Learned estimates of DFT results for real and hypothetical materials (not first-principles results)

Calculations on triclinic Be1 Br3 Ce2 Ge1 N3 [P-1, No. 2] (at a temperature of 300 K) with ML-r2SCAN yield a lattice thermal conductivity without isotope scattering of 1.82 W/mK.

With ML-r2SCAN, we obtain for a (100)-oriented surface of triclinic Ba1 O6 Sr1 Zr2 [P1, No. 1] (from the bulk band edges) a valence band maximum below the vacuum level of 5.62 eV.